Meanwhile, the ML-estimated melting point of lithium sulfide (Li2S5) is 548 K.

Meanwhile, the ML-estimated melting point of the V-Al compound VAl2 is 1431 K.